Estimates, from a fitted model

Columns: ML-estimated Debye temperature [K]; ML-estimated enthalpy of formation [eV/atom]
Mo0.98W0.02O2: 586, -2.0
Rh0.04Ti0.96Ge2: 455, -0.49
Na0.3Ca0.7Cu3Ru4O12 (#204): 519, -1.2
Ho3Si2Rh2: 283, -1.0
BaNi3: 225, -0.07
Y5CdSb3: 258, -1.0
K6Hf3Zn2I4O21: 302, -1.9
CsSn3Os: 152, -0.14
Bi3S0.9N2.1O2: 217, -0.36
SClTiVZr: 372, -1.3
Yb2Se2O9: 340, -2.1
ZrFeP: 468, -1.1
GdBi1.96Ga0.04BrO4: 269, -2.1
Ru0.45Co0.55Te2 (#205): 283, -0.31
Ce2Fe3Si5: 416, -0.65
OPtSr: 270, -1.9
TiB2P: 912, -0.9
Tb6NiBi2: 185, -0.65
Cr2GeS4: 356, -0.72
PrAlAu: 224, -0.76
GdCo4O: 342, -0.76
Ta2CrS2: 305, -0.9
LuCuAl (#189): 298, -0.47
Y7Ir12C17: 334, -0.35